A fitted model's guesses for known or invented materials (not first-principles results)

an ML model of the study of a defect (r2SCAN+rVV10, against HSE06's band edges) gives an interstitial copper atom in ordered InAs₀.₇₅P₀.₂₅ (P-43m) (remark: further charges may be stable) a ΔH_f of the defect at E_F = E_VBM + E_g/2 in its most favorable growth limit of 0.85 eV. ML-r2SCAN meta-GGA gives amorphous Ge21S43Te36 (remark: a learned potential made the glass) a zero-frequency dielectric constant of 12.3. ML-r2SCAN meta-GGA predicts that PaTlRb₂F₈ (I-4m2) has an average electron effective mass of 39 m_0. ML-r2SCAN meta-GGA predicts that NiCrMn₂ (P4/mmm) has an unscreened plasma frequency of 4.43 eV. ML-r2SCAN+rVV10 with HSE06 band edges gives P on S's site in Ba2SeS (R-3m) (in the growth that favours it most) (remark: further charges may be stable) a formation energy with the Fermi level at midgap of 0.93 eV. ML-r2SCAN+rVV10 with HSE06 band edges gives 1L Bi₂Se₃ in contact with VN (100) (remark: this method failed a lab check) an electron injection barrier of -0.87 eV. ML-r2SCAN+U gives Cu₂Ti₃VP₆O₂₄ (P1) a G of 45.4 GPa. ML-HSE06 hybrid DFT gives ZrCr₂K₂S₆ (C2/m) an estimated energy gap of 2.52 eV. ML-r2SCAN meta-GGA gives Li15Ta16O48 (R3) an E_form of -2.91 eV atom⁻¹. ML-r2SCAN meta-GGA gives Sr2TaNiS5 (P21) (at 300 K) a lattice thermal conductivity without isotope scattering of 1.14 W/mK. ML-r2SCAN+rVV10 gives ordered Mn₂Sn₄.₅Ge₀.₅Te₇ (Fm-3m) an unscreened plasma frequency of 0.79 eV. ML-r2SCAN meta-GGA predicts that RuTiMgSi(1 0 0) (F-43m) has a surface energy per unit area of 1.65 J/m². ML-r2SCAN meta-GGA predicts that LiNa₃P₂O₇ (C222₁) has an electronic dielectric constant of 2.31. ML-r2SCAN meta-GGA predicts that V5O9 (C2/m) has a G of 85 GPa. ML-r2SCAN meta-GGA predicts that Zn₄NiBa₂(1 1 6) (I4/mmm) has a surface energy per unit area of 0.62 J/m². ML-r2SCAN and r2SCAN+rVV10 gives HfRa₂S₄ (I4/mmm) an ε_s of 26.1.